At the ML-DFT (r2SCAN) level, Y2Ag2O2TeSe (P4mm) shows a K0 of 80 GPa.
At the ML-DFT (r2SCAN) level, Pb2SiF8 (#12) shows a ΔHf of -3.00 eV atom⁻¹.
According to ML-DFT (r2SCAN), Ba4Ra4N3O3 (001) (#71) has a workfunction of 2.28 eV.
According to ML-hybrid DFT (HSE06), Cs8K3Sc3Bi2Sb6 (#15) has an estimated E_gap of 1.29 eV.
At the ML-DFT (r2SCAN) level, a La3Si electrode on amorphous ZrO2 (remark: a learned potential made the glass) shows an unrelaxed work of adhesion of 3.73 J/m2.
According to an ML model of a dielectric-dependent hybrid+SOC, the NaSbO3/LaAl0.75Y0.25O3 heterojunction, coherently strained to (001)-oriented LaGaO3 (remark: this method failed a lab check) has a valence band step from LaAl0.75Y0.25O3 to NaSbO3 of -0.84 eV.
At the ML-DFT (r2SCAN) level, TaPd7Ni8Se8 (#166) shows an estimated E_gap of 0.00 eV.
At the ML-DFT (r2SCAN) level, Li3Y2ScSe6 (#12) shows an electron effective mass m* of 0.55 m₀.
At the ML-r2SCAN on a learned potential's paths level, tellurium vacancy diffusion in MgSiTeO5 (#2) (ion charge: 2, path: the easiest) shows a barrier height for migration of 1.87 eV.
According to ML-HSE06, on the structure from r2SCAN+rVV10, PdSeO (P212121) has a HSE06 electronic dielectric constant of 9.4.
At the ML-DFT (r2SCAN) level, Ag2ZnTiO4 (010) (#7) shows a valence band maximum below the vacuum level of 5.82 eV.
At the ML-r2SCAN+rVV10 level, RuAl(110) in contact with TaN-terminated TaN(10−11) (tungsten carbide type) (remark: this method failed a lab check) shows a work of separation W_sep of 3.67 J/m2.
According to ML-DFT (r2SCAN), AuIrSe2 (#166) has an estimated E_gap of 0.84 eV.
At the ML-DFT (r2SCAN) level, SiO2/HfO2 (amorphous, oxide dipole layer with Ca/Li = 75/25) (remark: a learned potential made the glass; this method failed a lab check; the HfO2 is largely crystalline) shows a ΔVt of -0.874 V.
According to ML-RPBE, the (001) surface of Ti10NbV17S48 (C2/m) has an energy of hydrogen adsorption with the revised Perdew–Burke–Ernzerhof (RPBE) functional of -0.24 eV.
At the ML-r2SCAN with HSE06 band edges level, Cu_Ba in BaCu2Te2 (#62) (remark: further charges may be stable) shows a (0/-) charge transition level above the VBM of 0.00 eV.
At the ML-r2SCAN+U and PBEsol+U level, calcium wolframate (CaWO4) (#13) shows a static dielectric constant κ of 13.6.
At the ML-hybrid DFT (HSE06) level, Cs15Ga4Fe6F45 (#2) shows an ion-clamped dielectric constant of 2.20.
According to ML-r2SCAN+U, La7Si8O26 (P1) (remark: without LO-TO splitting) has a highest Γ-point phonon frequency of 1074 cm-1.
According to ML-r2SCAN+U, the (01-18) surface of VScO3 (R-3c) has a surface energy per unit area of 1.46 J/m2.
According to ML-DFT (r2SCAN), an Ir3Be electrode on amorphous ZrO2 (remark: a learned potential made the glass; this method failed a lab check) has a WF_eff of 4.60 eV.
According to ML-DFT (r2SCAN), NiZn4O5 (I-4m2) has an ion-clamped dielectric constant (r²SCAN) of 4.87.
At the ML-DFT (r2SCAN) level, SrMgSc2Al2Ti2O12 (#5) shows a K0 of 119 GPa.
At the ML-r2SCAN with HSE06 band edges level, the Hf2Pd/AlN(10-10) interface (remark: this method failed a lab check) shows a ΦBn of 2.54 eV.